Ga2NiO4 in I-42d, (101) facet by ML-r²SCAN => VBM depth below vacuum 5.9 eV
KCdAl2As3 in Ama2, (001) surface by ML-r²SCAN => VBM depth below vacuum 2.3 eV
C26H48N2O4 in P-1, (-211) facet by ML-r²SCAN => VBM depth below vacuum 5.0 eV
Rh2Ge3S3 in R-3, (10-10) facet by ML-r²SCAN => VBM depth below vacuum 5.0 eV
IrEr2Na3S6 in C2/m, (101) facet by ML-r²SCAN+rVV10 (remark: 4f levels left out) => VBM depth below vacuum 4.5 eV
ordered Cs0.5K0.5Al3Se2Sb2 in P-42_1m, (101) facet by ML-r²SCAN+rVV10 => VBM depth below vacuum 4.5 eV
Ta2Ti2O9 in P2/m, (001) facet by ML-r²SCAN => VBM depth below vacuum 8.0 eV
ordered K0.5Na1.5AgAs in Pm, (010) facet by ML-r²SCAN => VBM depth below vacuum 3.0 eV
ordered NaIn0.5Al0.5Sn2 in P2_1, (10-1) facet by ML-r²SCAN+rVV10 => VBM depth below vacuum 3.8 eV
Ga2V3Ti2Sc3O19 in P2_1, (001) facet by ML-r²SCAN => VBM depth below vacuum 7.8 eV
LaGa3Se6 in P-1, (001) facet by ML-r²SCAN+rVV10 => VBM depth below vacuum 5.9 eV
In2AgAsSe2 in I-4m2, (001) facet by ML-r²SCAN => VBM depth below vacuum 5.5 eV